Machine-learning estimates, not calculations

crystal  system  method  binding energy (positive if they attract) (Fermi level at the valence band's top) [eV]
wurtzite ZnO  nearest-neighbor pair of a Fe interstitial and Y on the Zn site  ML-HSE06  -1.34